YGa₅Zn₄ (space group P4/mmm, No. 123) was studied in ML-DFT (r2SCAN), where its Drude plasma energy (maximum over directions) equals 7.21 eV.
SrTiNb (space group P4/nmm, No. 129) was studied in ML-DFT (r2SCAN), where its Drude plasma energy (maximum over directions) equals 3.04 eV.
Within ML-DFT (r2SCAN), LaAu3Zn5 (space group Pnma) is found to have a Drude plasma energy (maximum over directions) of 5.22 eV.
GaIr₁₃Pd (space group P2₁/m, No. 11) was studied in ML-DFT (r2SCAN), where its Drude plasma energy (maximum over directions) equals 5.62 eV.
CuGe2AgIn4 (space group I-42m) was studied in ML-DFT (r2SCAN), where its Drude plasma energy (maximum over directions) equals 5.27 eV.
Gd2Sc2CBi2 (space group I4/mmm) was studied in ML-r2SCAN+rVV10, where its Drude plasma energy (maximum over directions) equals 2.50 eV.
Sr2Sc2CoTePb3 (space group P4/mmm) was studied in ML-DFT (r2SCAN), where its Drude plasma energy (maximum over directions) equals 2.99 eV.
Sc₂Ni₃Zn₃ (space group Pmmm, No. 47) was studied in ML-DFT (r2SCAN), where its Drude plasma energy (maximum over directions) equals 4.80 eV.
Within ML-DFT (r2SCAN), ZrVSi (space group I4/mmm, No. 139) is found to have a Drude plasma energy (maximum over directions) of 3.84 eV.
Within ML-DFT (r2SCAN), BaGaGe₃ (space group I4mm, No. 107) is found to have a Drude plasma energy (maximum over directions) of 7.21 eV.
Within ML-DFT (r2SCAN), Ba₅Mg₁₈Si₁₃ (space group P6̄2m, No. 189) is found to have a Drude plasma energy (maximum over directions) of 1.76 eV.
La₃Cu₂Ge₇ (space group R3̄m, No. 166) was studied in ML-DFT (r2SCAN), where its Drude plasma energy (maximum over directions) equals 4.27 eV.
Within ML-r2SCAN+rVV10, La3Se4 (space group I4/mmm) is found to have a Drude plasma energy (maximum over directions) of 3.28 eV.
CaSnSb (space group C2/m) was studied in ML-DFT (r2SCAN), where its Drude plasma energy (maximum over directions) equals 2.10 eV.
VPdPt5Rh6W7 (space group Pm) was studied in ML-DFT (r2SCAN), where its Drude plasma energy (maximum over directions) equals 4.68 eV.
In8Ga (space group I4/mmm) was studied in ML-DFT (r2SCAN), where its Drude plasma energy (maximum over directions) equals 9.45 eV.
Within ML-DFT (r2SCAN), SrIr2In7 (space group I4/mmm) is found to have a Drude plasma energy (maximum over directions) of 5.07 eV.
Within ML-DFT (r2SCAN), LaCuAl (space group P2₁/c, No. 14) is found to have a Drude plasma energy (maximum over directions) of 2.79 eV.
ScNiPtMn (space group P3̄m1, No. 164) was studied in ML-DFT (r2SCAN), where its Drude plasma energy (maximum over directions) equals 4.35 eV.
NbMg₆Li₂ (space group Cm, No. 8) was studied in ML-DFT (r2SCAN), where its Drude plasma energy (maximum over directions) equals 3.66 eV.
Ti₂Mn₄ZnSnRh (space group Amm2, No. 38) was studied in ML-DFT (r2SCAN), where its Drude plasma energy (maximum over directions) equals 2.36 eV.
Within ML-r2SCAN+rVV10, SrPtSb (space group I4₁md, No. 109) is found to have a Drude plasma energy (maximum over directions) of 3.92 eV.
Within ML-DFT (r2SCAN), LaYHf₂Ir₁₂ (space group C2/m, No. 12) is found to have a Drude plasma energy (maximum over directions) of 3.34 eV.
Within ML-DFT (r2SCAN), NaZr₆Zn₂ (space group C2/m, No. 12) is found to have a Drude plasma energy (maximum over directions) of 3.05 eV.
CuIrSn (space group P4/nmm, No. 129) was studied in ML-DFT (r2SCAN), where its Drude plasma energy (maximum over directions) equals 5.15 eV.
TiAl₁₄ (space group P4₂/mnm, No. 136) was studied in ML-DFT (r2SCAN), where its Drude plasma energy (maximum over directions) equals 5.03 eV.
Mo₅Fe₄Zr (space group P4/mmm, No. 123) was studied in ML-DFT (r2SCAN), where its Drude plasma energy (maximum over directions) equals 4.65 eV.
Within ML-DFT (r2SCAN), Zr₃Sc₆Al₉Ir₄ (space group P3̄m1, No. 164) is found to have a Drude plasma energy (maximum over directions) of 2.32 eV.
Within ML-DFT (r2SCAN), Mg₂GaSi (space group P4/mmm, No. 123) is found to have a Drude plasma energy (maximum over directions) of 8.50 eV.
FePd₅Cu₆ (space group Immm, No. 71) was studied in ML-DFT (r2SCAN), where its Drude plasma energy (maximum over directions) equals 5.02 eV.
Within ML-DFT (r2SCAN), SrPd₂Ga (space group P6₃/mmc, No. 194) is found to have a Drude plasma energy (maximum over directions) of 6.52 eV.
Pt₅ZrSb (space group P6₃/mmc, No. 194) was studied in ML-DFT (r2SCAN), where its Drude plasma energy (maximum over directions) equals 3.25 eV.